Within ML-HSE06 + SOC, the InAlP (In content 62.5%)/MgS heterojunction, (001) orientation, at the in-plane lattice constant of GaAs (remark: this method failed a lab check) is found to have a conduction band step from the first layer to the second layer of 0.22 eV.

tetragonal La2Pd2O5 (111) covered by monoclinic YNbO4 (010) was studied in ML-r2SCAN+rVV10 (remark: this method failed a lab check), where its work of separation equals 1.31 J/m².

Within ML-r2SCAN+rVV10 with HSE06 band edges, triclinic HfZrO4 (001) [baddeleyite (001)] deposited on SiO2 (110) [I-42d] is found to have a valence band step from the substrate to the film of 1.26 eV.

amorphous Lu16.5Ti7Zr6P5.6O64.9 was studied in ML-r2SCAN+rVV10 (remark: a learned potential made the glass), where its elastic modulus equals 107 GPa.

In5Ta4O12 (space group F-43m) was studied in ML-DFT-HSE06, where its predicted E_gap equals 0.00 eV.

The (112) surface of TaPt3 (space group I4/mmm) was studied in ML-DFT-r2SCAN, where its workfunction equals 5.14 eV.

Mn4Al4Cu3Au (space group Pnma) was studied in ML-DFT-r2SCAN, where its plasma frequency equals 3.29 eV.

Within ML-DFT-r2SCAN, La3Ag2Al4 (space group C2/m) is found to have a plasma frequency of 2.63 eV.

Within ML-DFT-r2SCAN, amorphous iron-cobalt-silicon-carbon (18 at.% Fe, 11 at.% Co, 21 at.% Si and 50 at.% C, mass density 2.850 g cm⁻³) (remark: a learned potential made the glass) is found to have a total dielectric constant (electronic + ionic) of 16.5.

Within ML-DFT-r2SCAN, a neutral promethium-site vacancy in PmHf2Pd (space group Cmcm) (Pm-rich growth conditions) is found to have a formation enthalpy of 3.07 eV.

Within ML-r2SCAN+U, CoCl2·4H2O (space group P21/c) is found to have a ΔH_f of -1.13 eV atom⁻¹.

Within ML-DFT-r2SCAN, Mg2Rh4InSn (space group P4/mmm) is found to have a G of 86 GPa.

O on S's site in Mg8Hg3GeS12 (space group P1) (in the growth that favours it most) was studied in ML-r2SCAN+rVV10 with HSE06 band edges (remark: further charges may be stable), where its energy of defect formation with the Fermi level at the gap centre equals 1.20 eV.

Within ML-DFT-r2SCAN, LaY5Ag4 (space group P4/mmm) is found to have a resistivity ρ at 300 K of 45.2 micro-ohm cm.

MgNiF4 (space group I41md) was studied in ML-r2SCAN+U, where its G equals 48.6 GPa.

Y4Al2Cu (space group R-3m) was studied in ML-DFT-r2SCAN, where its plasma frequency equals 2.57 eV.

Ba2CuSe3 (space group P4/nmm) was studied in ML-DFT-r2SCAN, where its G equals 18.4 GPa.

Within ML-r2SCAN with HSE06 band edges, Gd on Sr's site in SrMoO4 (space group I41/a) (in the growth that favours it most) (remark: further charges may be stable) is found to have an energy of defect formation with the Fermi level at the gap centre of -1.33 eV.

NiMg2FeO6 (space group R3) was studied in ML-DFT-r2SCAN, where its G equals 90 GPa.

Be3ZnSeO3 (space group R3m) was studied in ML-r2SCAN+rVV10, where its isotropic average of the lattice thermal conductivity tensor at 300 K without isotopic disorder (phonon Boltzmann equation, r2SCAN meta-GGA) equals 44 W/m·K.

Ta2VMn3 (space group P4/mmm) was studied in ML-DFT-r2SCAN, where its plasma frequency equals 4.26 eV.

CaTi4Sr3O12 (space group I4mm) was studied in ML-DFT-r2SCAN, where its G equals 97 GPa.

Within ML-r2SCAN+rVV10, cubic Mg3NF3 (100) covered by body-centered cubic W (110) (remark: this method failed a lab check) is found to have a work of separation of 1.33 J/m².

Within ML-DFT-r2SCAN, Na4Li10HSCl13 (space group P1) is found to have a predicted E_gap of 4.63 eV.